Within ML-HSE06, Zr on Y's site in Y3ScO6 (Ia-3) (remark: further charges may be stable) is found to have a trap level E_t − E_v (1+/0) of 4.80 eV.
A native tellurium interstitial in ordered Hg0.25Cd0.75Te (P-43m) was studied in ML-r2SCAN+rVV10 with HSE06 band edges (remark: further charges may be stable), where its trap level E_t − E_v (1+/0) equals 0.33 eV.
A lithium antisite on the oxygen site in lithium ozonide (LiO3) (Imm2) was studied in ML-HSE06 (remark: further charges may be stable), where its trap level E_t − E_v (1+/0) equals 1.26 eV.
Within ML-r2SCAN with HSE06 band edges, a silicon antisite on the strontium site in NaSr3SiS3 (Pban) (remark: further charges may be stable) is found to have a trap level E_t − E_v (1+/0) of 0.51 eV.
Within ML-r2SCAN+rVV10 with HSE06 band edges, a tellurium antisite on the bismuth site in ordered GaBi3Te4Se0.5S1.5 (Immm) (remark: further charges may be stable) is found to have a trap level E_t − E_v (1+/0) of 0.63 eV.
A fluorine substitutional on oxygen in CdCaO2 (I4_1/amd) was studied in ML-r2SCAN with HSE06 band edges (remark: further charges may be stable), where its trap level E_t − E_v (1+/0) equals 2.62 eV.
A sulfur substitutional on fluorine in CdSnF6 (R-3) was studied in ML-r2SCAN with HSE06 band edges (remark: further charges may be stable), where its trap level E_t − E_v (1+/0) equals 3.20 eV.
Within ML-r2SCAN with HSE06 band edges, a terbium substitutional on copper in wurtzite-stannite Cu2HgSiSe4 (remark: further charges may be stable; 4f levels left out) is found to have a trap level E_t − E_v (1+/0) of 1.00 eV.
A native magnesium interstitial in SrMgSi (Pnma) was studied in ML-r2SCAN with HSE06 band edges (remark: further charges may be stable), where its trap level E_t − E_v (1+/0) equals 0.35 eV.
A sulfur substitutional on oxygen in C12H10Dy2O16 (P-1) was studied in ML-HSE06 (remark: further charges may be stable; 4f levels left out), where its trap level E_t − E_v (1+/0) equals 0.87 eV.
Within ML-r2SCAN with HSE06 band edges, a magnesium substitutional on lithium in Li5ReO6 (C2/m) (remark: further charges may be stable) is found to have a trap level E_t − E_v (1+/0) of 2.79 eV.
Within ML-r2SCAN+rVV10 with HSE06 band edges, a fluorine substitutional on oxygen in C7H7LiO4 (P2_1/c) (remark: further charges may be stable) is found to have a trap level E_t − E_v (1+/0) of 2.57 eV.
Within ML-DD-RSH-CAM, an interstitial hydrogen atom in potassium tetrathionate (KS2O3) (Cc) (remark: further charges may be stable) is found to have a trap level E_t − E_v (1+/0) of 3.84 eV.
Within ML-HSE06, a cadmium substitutional on cesium in Cs2Cr2O7 (P-1) (remark: further charges may be stable) is found to have a trap level E_t − E_v (1+/0) of 2.93 eV.
A missing zirconium atom in orthorhombic perovskite strontium zirconate (Pnma) was studied in ML-r2SCAN with HSE06 band edges (remark: further charges may be stable), where its trap level E_t − E_v (1+/0) equals 1.50 eV.
A phosphorus substitutional on silicon in monoclinic barium magnesium disilicate was studied in ML-HSE06 (remark: further charges may be stable), where its trap level E_t − E_v (1+/0) equals 5.32 eV.
A missing antimony atom in MgInSbS (R3m) was studied in ML-HSE06 (remark: further charges may be stable), where its trap level E_t − E_v (1+/0) equals 0.24 eV.
A native antimony interstitial in AlSbO3 (P2_12_12_1) was studied in ML-HSE06 (remark: further charges may be stable), where its trap level E_t − E_v (1+/0) equals 2.71 eV.
Interstitial O in C9H21O4P (P63) was studied in ML-r2SCAN with HSE06 band edges (remark: further charges may be stable), where its trap level E_t − E_v (1+/0) equals 0.85 eV.
Within ML-HSE06, a hafnium substitutional on copper in copper aluminum ditelluride (CuAlTe2) (Pmc2_1) (remark: further charges may be stable) is found to have a trap level E_t − E_v (1+/0) of 1.10 eV.
Within ML-r2SCAN with HSE06 band edges, an erbium substitutional on copper in CuGa2InS2 (I-4m2) (remark: further charges may be stable; 4f levels left out) is found to have a trap level E_t − E_v (1+/0) of 0.67 eV.
Pm on Ca's site in CaAu2O4 (I41/a) was studied in ML-HSE06 (remark: further charges may be stable; 4f levels left out), where its trap level E_t − E_v (1+/0) equals 2.88 eV.
A native ruthenium interstitial in AgAlRu2O6 (C2/c) was studied in ML-r2SCAN with HSE06 band edges (remark: further charges may be stable), where its trap level E_t − E_v (1+/0) equals 1.34 eV.
Within ML-HSE06, a bromine substitutional on selenium in Mg8Hg4TeSe7S4 (Cmc2_1) (remark: further charges may be stable) is found to have a trap level E_t − E_v (1+/0) of 2.04 eV.